Estimated by a model fitted to DFT

Within ML-r2SCAN, Nb migration by the vacancy mechanism in ZnS [F-43m] (zinc-blende, on Zn's site, paired with a vacancy of Zn, charge 0) is found to have a kinetic barrier to long-range diffusion of 1.68 eV.
B migration by the vacancy mechanism in W [Im-3m] (bcc, on W's site, paired with a vacancy of W) was studied in ML-estimated r2SCAN, where its migration barrier equals 1.82 eV.
Br_int in the +3 charge state in silicon was studied in surrogate HSE06, where its activation energy for migration equals 2.14 eV.
Within ML-r2SCAN, Au migration by the interstitial mechanism in BN [F-43m] (zinc-blende, charge +1) is found to have a rate-limiting migration barrier of 1.25 eV.
Within estimated r2SCAN, silver migration by the interstitial mechanism in HfSiO4 [I41/amd] (zircon-type, charge +2) is found to have a migration barrier of 0.31 eV.
Within ML-estimated r2SCAN, S in interstitial configuration [-2] in SiC [P63mc] (4H) is found to have a migration enthalpy of 1.59 eV.
Diffusing Re interstitials in the 0 charge state in germanium was studied in estimated HSE06, where its long-range migration barrier equals 1.06 eV.
Within ML-HSE06, the interstitial P atom in charge state +5 in zinc-blende ZnSe is found to have a kinetic barrier to long-range diffusion of 2.36 eV.
Within estimated r2SCAN, interstitial Br in the +3 charge state in Ga2O3 (β-phase) is found to have a migration energy of 0.76 eV.
Within ML-estimated r2SCAN, the Bi interstitial in the +1 charge state in HfO2 (polar orthorhombic) is found to have a migration energy of 1.47 eV.
Within ML-predicted r2SCAN, Hf_Zn bound to a nearest-neighbour Zn vacancy [-2] in ZnTe [F-43m] (zinc-blende) is found to have an energy barrier for diffusion (excluding formation) of 1.61 eV.
Sulfur hopping via vacancies in YF3 [Pnma] (orthorhombic, on F's site, paired with a vacancy of F, charge 0) was studied in ML-predicted HSE06, where its kinetic barrier to long-range diffusion equals 1.66 eV.